Estimated by a model fitted to DFT

formula	functional	work of separation [J/m2]
YNi2(100) (Fd-3m) on top of NbP(103) (I4_1md)	estimated r2SCAN+rVV10	3.3
P63/mmc Zr3Al3C5(0001) on Fm-3m NdTe(100)	estimated r2SCAN+rVV10	1.28